Read every value below as a machine-learned estimate of what the stated method would give, not as a calculation or measurement. Some random noise has been added.

For the Se_O substitutional defect and the Sc_Ti substitutional defect on neighbouring sites in rutile TiO2, the defect-pair binding energy (all species neutral, positive for attraction) expected from ML-predicted HSE06 is about 0.24 eV.
The entry for a pair of adjacent defects in wurtzite AlN comprising C at an interstitial site and a single C interstitial records the ML-predicted HSE06 neutral complex binding energy as 2.5 eV.
The ML-predicted r2SCAN interfacial segregation energy for Sc3Si5 on Si(001) with a single Mo interstitial at the interface (remark: an idealized interface) is about -2.23 eV.
The table lists the ML-predicted r2SCAN interface segregation energy for the Sb-on-Si substitution at the interface of YSb on Si(001) (remark: an idealized interface) as about -1.71 eV.
ML-predicted HSE06 puts the pair binding strength (energy by which the neutral pair lies below its separate neutral constituents) for Ba on a host lattice site directly beside an extra Hf atom between lattice sites in Ge at 2.29 eV.
